Predictions of a model fitted to DFT for real and hypothetical materials (not calculations)

Within ML-r2SCAN+rVV10, monoclinic CH₅ClGeO₃PZn in P2₁/c, no. 14 is found to have a shear modulus of 9.6 GPa.